Machine-learning estimates for known or invented materials (not simulated directly)

Crystal & Symmetry & Case & Functional & Remark & Transition level ε(−1/0) measured from the VBM [eV] \\
\hline
monoclinic Mg$_2$Si$_2$As$_3$P & C2 & Pt atom occupying a Mg lattice site & ML-r2SCAN with HSE06 band edges & further charges may be stable & 0.99 \\
LiP4N7 & Pmn21 & P on N's site & ML-HSE06 & further charges may be stable & 4.14 \\
tetragonal La$_4$Si$_2$O$_7$S$_3$ & I4$_1$/amd & As atom occupying a S lattice site & ML-r2SCAN with HSE06 band edges & further charges may be stable & 1.33 \\
CdAl4As4S & R3m & S vacancy & ML-DD-RSH-CAM & further charges may be stable & 2.12 \\
monoclinic GeS$_2$ & P2$_1$/c & Br atom occupying a S lattice site & ML-DD-RSH-CAM & further charges may be stable & 2.89 \\
Ba6TiO8 & Fm-3m & interstitial Ti & ML-DD-RSH-CAM & further charges may be stable & 4.81 \\
rhombohedral CdAlAsSe & R3m & Be atom occupying an Al lattice site & ML-HSE06 & further charges may be stable & 0.12 \\
tetragonal Al$_3$SbP$_2$ & P$\bar{4}$2$_1$m & C atom occupying a P lattice site & ML-r2SCAN+rVV10 with HSE06 band edges & further charges may be stable & 0.06 \\
cubic Y$_3$NdO$_6$ & Ia$\bar{3}$ & Zr atom occupying an Y lattice site & ML-HSE06 & further charges may be stable; 4f levels left out & 5.08 \\
ZrSe2 & P-3m1 & Nb on Zr's site & ML-HSE06 & further charges may be stable & 0.81 \\
triclinic Rb$_4$Ag$_2$SbP & P$\bar{1}$ & N atom occupying a P lattice site & ML-r2SCAN with HSE06 band edges & further charges may be stable & 1.64 \\
tetragonal ScAsO$_4$ & I4$_1$/amd & Se atom occupying an As lattice site & ML-HSE06 & further charges may be stable & 4.20 \\
tetragonal ZrTiRu$_2$Te$_2$ & P$\bar{4}$m2 & Dy atom occupying a Ru lattice site & ML-DD-RSH-CAM & further charges may be stable; 4f levels left out & 0.66 \\
hexagonal Na$_4$U$_3$Cu$_4$S$_{10}$ & P6$_3$ & Cu-on-U antisite defect & ML-r2SCAN with HSE06 band edges & further charges may be stable & 0.54 \\
hexagonal SrCaP$_2$ & P$\bar{6}$2m & C atom occupying a P lattice site & ML-DD-RSH-CAM & further charges may be stable & 1.26 \\
MgZn3O4 & Pmn21 & C on O's site & ML-HSE06 & further charges may be stable & 2.63 \\
hexagonal Ca$_3$AsP$_2$ & P$\bar{6}$2m & Ca-on-As antisite defect & ML-HSE06 & further charges may be stable & 0.59 \\
tetragonal SnMoO$_4$ & I4$_1$/a & Sn vacancy defect & ML-r2SCAN with HSE06 band edges & further charges may be stable & 0.49 \\
orthorhombic BaTeS$_3$ & Pnma & Sb atom occupying a Te lattice site & ML-r2SCAN+rVV10 with HSE06 band edges & further charges may be stable & 0.93 \\
monoclinic BeAs$_2$ & C2/c & C atom occupying an As lattice site & ML-r2SCAN with HSE06 band edges & further charges may be stable & 0.01 \\
orthorhombic CaAl$_4$S$_7$ & Pmn2$_1$ & S-on-Al antisite defect & ML-r2SCAN with HSE06 band edges & further charges may be stable & 1.65 \\
monoclinic Lu$_2$SiO$_5$ & C2/c & Zr atom occupying a Lu lattice site & ML-HSE06 & further charges may be stable & 6.25 \\
trigonal GeO$_2$ & P3$_1$21 & Al atom occupying a Ge lattice site & ML-PBE0 & further charges may be stable & 2.09 \\
monoclinic CoGaTeSe & Cc & Co vacancy defect & ML-HSE06 & further charges may be stable & 0.42 \\